Surrogate-model predictions

* α-Al2O3, Be_Al-Cl_i pair: estimated HSE06 (remark: shallow levels aren't counted) ε(+3/+2) referenced to the valence band edge 0.05 eV
* monoclinic HfO2, Ag substituting for Hf next to W in place of one Hf atom: surrogate HSE06 complex binding energy, Ag_Hf(0) + W_Hf(+2) → Ag_Hf–W_Hf(+2) 0.29 eV
* 4H-SiC, Li_Si-N_i complex: ML-HSE06 binding energy of the pair in charge state -3 0.81 eV